ML estimates for materials that may not exist:

Calculations on Sr2MnGe2O7 melilite with ML-r2SCAN+U yield a F_vib(100 K) of 59.6 meV atom⁻¹.
Calculations on Sr2U3Cd3Te2O20 in P1 with ML-r2SCAN+U yield a F_vib(100 K) of 58.0 meV atom⁻¹.
With ML-r2SCAN, we obtain for MgTi3AlFe14 in P4mm, No. 99 a F_vib(100 K) of 38.0 meV atom⁻¹.
With ML-r2SCAN, we obtain for Ca3Ta7TiIrO24 in P-6c2 a F_vib(100 K) of 66.3 meV atom⁻¹.